Predictions of a model fitted to DFT for real and hypothetical materials

[ML-r2SCAN] orthorhombic Sr6CeGa2Ni2Ir (Amm2, No. 38): bulk over shear modulus = 2.1
[ML-r²SCAN+rVV10] monoclinic Li(XeF2)3(SbF6) (P21/m, No. 11): bulk over shear modulus = 2.2
[ML-r2SCAN] monoclinic ZrTiIr2Sb2 (Pm, No. 6): bulk over shear modulus = 2.3
[ML-r2SCAN] rhombohedral Ni3Ir2 (R-3m, No. 166): bulk over shear modulus = 1.9
[ML-r2SCAN] rhombohedral Ti4Ru3In (R-3m, No. 166): bulk over shear modulus = 2.3
[ML-r²SCAN+rVV10] rhombohedral Ba2ZrNiAu2Se15 (R-3m, No. 166): bulk over shear modulus = 2.4
[ML-r2SCAN] GaCoO3 (Pna21): bulk over shear modulus = 2.1
[ML-r2SCAN] trigonal ScHfAg2In2 (P3m1, No. 156): bulk over shear modulus = 2.1
[ML-r2SCAN] monoclinic Pd4Ir2Y3Ge2 (C2/m, No. 12): bulk over shear modulus = 3.1
[ML-r2SCAN] trigonal InGe2 (P-3m1, No. 164): bulk over shear modulus = 1.8
[ML-r2SCAN] SmRuThO (P4/nmm): bulk over shear modulus = 2.7
[ML-r2SCAN] hexagonal CaLa2Al7C8 (P63/mmc, No. 194): bulk over shear modulus = 1.4
[ML-r²SCAN+U] triclinic Ca5La5Cr6P4O30 (P1, No. 1): bulk over shear modulus = 2.0
[ML-r2SCAN] monoclinic Zr8Sc12Al3Si2Pd5 (C2, No. 5): bulk over shear modulus = 2.3
[ML-r2SCAN] triclinic sodium dimolybdate (P-1, No. 2): bulk over shear modulus = 2.0
[ML-r2SCAN] tetragonal Yb3V5Pt10Rh (P4/mmm, No. 123): bulk over shear modulus = 2.1